Estimates from a network trained on simulations for real and hypothetical materials:

[ML-r2SCAN+rVV10 shifted to the HSE06 gap] Hg2Rb4BiSb (P-6m2, no. 187): onset of direct absorption at 10 per μm = 1.48 eV